Surrogate-model predictions

4H-SiC (space group P63mc), Br at a site normally held by C paired with one Mg atom in place of a host Si atom at nearest-neighbour distance; ML-estimated HSE06; pair binding energy (Br_C(+3) + Mg_Si(-2) → Br_C–Mg_Si(+1)) 3.65 eV
θ-Al2O3, nearest-neighbour pair of one Se atom in place of a host O atom and a single Lu atom replacing Al; ML-predicted HSE06; Fermi-level-dependent binding energy at mid-gap 0.04 eV
diamond-cubic Ge, extra, interstitial C atom next to a Li interstitial; ML-HSE06 (remark: shallow levels aren't counted); 0/-1 ionization level above the VBM 0.73 eV
HfZrO4 (space group Pc), Ba on Hf's site next to Ca on Zr's site, an ordered alloy; ML-predicted HSE06; neutral-state association energy 1.16 eV
ZrO2, Re_Zr + V_Zr complex [-3], tetragonal; ML-r2SCAN; migration barrier 3.44 eV
In2O3 (space group Ia-3), interstitially diffusing Se [-2], bixbyite; ML-predicted r2SCAN; activation energy for migration 1.83 eV
anatase TiO2, P_Ti-Sc_Ti complex; surrogate HSE06; binding energy when E_F lies at mid-gap 0.24 eV
A-La2O3, complex of Se substituting for O and a H interstitial; ML-predicted HSE06 (remark: shallow levels aren't counted); +7/+5 ionization level above the VBM 0.49 eV